Source of all values: a machine-learned model estimating the named method's output, not calculations or measurements. Some random noise has been added.

Next is As occupying one Hf site with substitutional Sn on the Hf site as its nearest neighbour in monoclinic HfO2 (remark: all defects neutral), where ML-HSE06 puts the pair binding energy at 0.63 eV.
Within the ML-HSE06 approximation, the association energy (energy released on pairing, with all species neutral) for hexagonal La2O3 with Ti substituting for La sitting right next to the Zr interstitial takes the value 1.9 eV.
ML-HSE06 puts the pair dissociation energy (energy needed to split the neutral pair into isolated neutral defects) for B on the Y sublattice directly beside interstitial Hf in Y2O3 at 3.9 eV.
For a vacant W site paired with Cu at a site normally held by W at nearest-neighbour distance in bulk 2H-WS2, we find the ML-HSE06 binding energy (cost of moving the two defects far apart, all species neutral) to be about 0.6 eV.
With exchange and correlation described by ML-HSE06, the pair binding energy (energy of the isolated neutral defects minus that of the neutral pair) for litharge-type SnO containing the N interstitial and the N_i defect as nearest neighbours is about 1.05 eV.
For the centre in Al2O3 (R-3c) resulting from the capture of the vanadium interstitial by a vacancy on the O sublattice (remark: all defects neutral), the ML-HSE06 defect-defect binding energy is about 4.19 eV.
Turning to the nearest-neighbour pair of Sn on the Zn sublattice and the N interstitial in ZnSe, the ML-HSE06 neutral-pair binding energy amounts to 2.6 eV.
In the ML-HSE06 description of polar orthorhombic HfO2 containing an interstitial Pd atom and the Ti_Hf substitutional defect as nearest neighbours, the complex binding energy (sum of the two neutral formation energies minus that of the neutral pair) is 1.95 eV.
This section concerns wurtzite ZnO with the Ru_i defect sitting right next to In occupying one Zn site, whose neutral-pair binding energy (positive when the pair is more stable than its separate neutral parts) in ML-HSE06 is 0.11 eV.
If ML-HSE06 is used for Si substituting for O immediately neighbouring a single Ag interstitial in rhombohedral LaAlO3, the resulting pair binding strength (energy by which the neutral pair lies below its separate neutral constituents) is about 3.4 eV.
Note that the ML-HSE06 defect binding energy (pair and separate parts all uncharged, positive means bound) for substitutional F on the S site and a single Li adatom in adjacent positions in the monolayer MoS2 lattice is 1.50 eV.
According to ML-HSE06, the defect-pair binding energy (all species neutral, positive for attraction) for the nearest-neighbour pair of P occupying one Se site and a vacancy left by a missing W atom in monolayer WSe2 equals 1.07 eV.
For the pair binding energy (energy of the isolated neutral defects minus that of the neutral pair) for the Ru_i defect with the Na interstitial as its nearest neighbour in GaAs, the ML-HSE06 value is 0.75 eV.
For the defect-pair binding energy (all species neutral, positive for attraction) for Li occupying one Te site and the vanadium adatom side by side in monolayer MoTe2, the ML-HSE06 value is 1.36 eV.
The pair dissociation energy (energy needed to split the neutral pair into isolated neutral defects) for the first-neighbour pair formed by Si occupying one P site and Hf at an interstitial site in GaP, according to ML-HSE06, is 3.0 eV.
[ML-HSE06] The binding energy (drop in energy from two distant neutral defects to one neutral pair) for the S interstitial and an extra F atom between lattice sites side by side in α-Al2O3 is 1.52 eV.
Within the ML-HSE06 approximation, the binding energy (drop in energy from two distant neutral defects to one neutral pair) for an extra Co atom on the monolayer and one Cl atom adsorbed on the sheet side by side in monolayer WSe2 takes the value 3.1 eV.
